# Output of a DFT surrogate for possibly hypothetical materials (not first-principles results)

We ran ML-r2SCAN+rVV10 with HSE06 band edges on a CuGaS2(110) (I-42d)/GaN(110) (F-43m) stack and found that its hole barrier from CuGaS2 into GaN is 1.08 eV.

When hexagonal lanthanum oxide (La3O2) [No. 194] is calculated with ML-r2SCAN, the enthalpy of formation is -2.33 eV/atom.